Surrogate-model predictions

According to surrogate HSE06, a nearest-neighbor pair of an extra, interstitial sodium atom and fluorine substituting for nitrogen in orthorhombic Si2N2O (remark: shallow levels aren't counted) has a transition level above valence band (+1/-1) of 4.03 eV. According to ML-HSE06, a complex of I at a site normally held by O and a vacant O site at nearest-neighbour separation in polar orthorhombic HfO2 (remark: shallow levels aren't counted) has a position of the -1/-3 level above the VBM of 5.4 eV. At the ML-predicted HSE06 level, the 1NN complex of Si at a site normally held by Zr with substitutional Zn on the Hf site in HfZrO4 in Pc (an ordered alloy) (remark: shallow levels aren't counted) shows a transition level above valence band (0/-1) of 1.24 eV. At the estimated HSE06 level, La on W's site next to O on S's site in tungstenite (WS2) in P63/mmc (remark: shallow levels aren't counted) shows a -1/-2 level relative to the VBM of 1.07 eV. At the surrogate HSE06 level, Be in place of one Ga atom next to substitutional Na on the Ga sublattice in zinc-blende GaP in F-43m (remark: shallow levels aren't counted) shows a transition level above valence band (-2/-3) of 1.12 eV. At the ML-estimated HSE06 level, the nearest-neighbour configuration of the H interstitial and one Co atom in an interstitial position in diamond (C) (remark: shallow levels aren't counted) shows a ε(+2/+1) above the valence band maximum of 0.02 eV. According to surrogate HSE06, a nickel atom at an interstitial site beside arsenic substituting for indium in c-In2O3 (remark: shallow levels aren't counted) has a thermodynamic +2/+1 level above the valence band of 2.15 eV. At the estimated HSE06 level, Ba on Zn's site next to S on O's site in wurtzite ZnO (remark: shallow levels aren't counted) shows a +2/0 thermodynamic level (from VBM) of 0.44 eV. At the ML-estimated HSE06 level, one C atom in an interstitial position adjacent to the Zn_Be substitutional defect in wurtzite BeO in P63mc (remark: shallow levels aren't counted) shows a transition level above valence band (+4/+2) of 1.55 eV. According to ML-HSE06, a nearest-neighbor pair of an Y atom occupying a Ga site and C replacing a Ga atom in wurtzite GaN (remark: shallow levels aren't counted) has a transition level above valence band (+2/+1) of 0.35 eV. According to surrogate HSE06, the Sb_C-Si_C complex in 4H-SiC (remark: shallow levels aren't counted) has a ε(+3/+2) referenced to the valence band edge of 0.12 eV. According to estimated HSE06, a complex of the F_i defect and interstitial Li at nearest-neighbour separation in Si-I (remark: shallow levels aren't counted) has a transition level above valence band (+2/0) of 0.29 eV. According to ML-estimated HSE06, Be at an Al site next to a N atom at an interstitial site in wurtzite AlN in P63mc (remark: shallow levels aren't counted) has a -1/-2 level relative to the VBM of 3.61 eV. According to ML-HSE06, an O atom at an interstitial site beside Ca at an Al site in α-Al2O3 (remark: shallow levels aren't counted) has a ε(+1/0) − E_V of 0.91 eV. At the surrogate HSE06 level, O at a site normally held by N as a nearest neighbour of one Cr atom in an interstitial position in β-Si3N4 (remark: shallow levels aren't counted) shows a -1/-2 ionization level above the VBM of 4.75 eV. According to ML-predicted HSE06, P on the Mg site paired with a Zr atom occupying a Mg site in MgO in Fm-3m (remark: shallow levels aren't counted) has a +5/+3 charge-state transition energy above the VBM of 2.09 eV. According to ML-estimated HSE06, one As atom in place of a host S atom and one Ti atom in place of a host Mo atom side by side in 2H-MoS2 in P63/mmc (remark: shallow levels aren't counted) has a thermodynamic -2/-3 level above the valence band of 1.44 eV. At the surrogate HSE06 level, a nearest-neighbor pair of an In_Ge substitution and an aluminum atom occupying a germanium site in germanium (remark: shallow levels aren't counted) shows a 0/-1 ionization level above the VBM of 0.15 eV. At the ML-HSE06 level, the Ge_B-H_i pair in bulk hexagonal BN (remark: shallow levels aren't counted) shows a E(+2/0) − E_VBM of 1.24 eV. According to estimated HSE06, B on Ti's site next to Sc on Sr's site in tetragonal SrTiO3 (remark: shallow levels aren't counted) has a ε(+1/0) above the valence band maximum of 0.6 eV. According to estimated HSE06, an extra Co atom between lattice sites in the first coordination shell of substitutional Li on the Ga site in ZB GaAs (remark: shallow levels aren't counted) has a 0/-1 level, VBM-referenced of 0.07 eV. According to ML-estimated HSE06, a single N atom replacing O as a nearest neighbour of a single C interstitial in monoclinic ZrO2 (remark: shallow levels aren't counted) has a location of ε(0/-1) above the valence band edge of 3.41 eV. According to surrogate hybrid DFT (HSE06), Zn on Cu's site next to interstitial vanadium (V, which isn't a vacancy) in Cu2O in Pn-3m (remark: shallow levels aren't counted) has a transition level above valence band (+3/+2) of 0.19 eV. According to ML-predicted HSE06, the N_O-Sr_Si pair in alpha-quartz SiO2 (remark: shallow levels aren't counted) has a location of ε(+2/+1) above the valence band edge of 1.37 eV. According to ML-predicted HSE06, the nearest-neighbour pair of one Mn atom in an interstitial position and one S atom in place of a host O atom in quartz-type GeO2 (remark: shallow levels aren't counted) has a transition level above valence band (0/-1) of 5.13 eV. At the ML-predicted HSE06 level, Ga on O's site next to Se on O's site in hexagonal La2O3 (remark: shallow levels aren't counted) shows a (+1/0) level measured from the valence band maximum of 3.17 eV. At the ML-HSE06 level, the As_F-P_Ca pair in cubic CaF2 (remark: shallow levels aren't counted) shows a +1/0 thermodynamic level (from VBM) of 4.78 eV.